Estimated by a model fitted to DFT

{"compound": "baddeleyite-type hafnia", "system": "complex of a Lu-on-Hf substitution and a N interstitial defect", "method": "ML-estimated hybrid DFT (HSE06)", "remark": "shallow levels aren't counted", "(2-/4-) level relative to the valence band maximum [eV]": 3.92}
{"compound": "alpha-quartz silicon dioxide", "system": "complex of a Li-on-Si substitution and the Si self-interstitial", "method": "estimated hybrid DFT (HSE06)", "remark": "shallow levels aren't counted", "(0/1-) level relative to the valence band maximum [eV]": 3.89}
{"compound": "diamond cubic silicon", "system": "complex of substitutional O and a N interstitial defect", "method": "ML-hybrid DFT (HSE06)", "remark": "shallow levels aren't counted", "(1+/0) level relative to the valence band maximum [eV]": 0.67}
{"compound": "zircon-type hafnium orthosilicate", "system": "complex of a Sr-on-Si substitution and a N interstitial defect", "method": "surrogate hybrid DFT (HSE06)", "remark": "shallow levels aren't counted", "(0/1-) level relative to the valence band maximum [eV]": 2.81}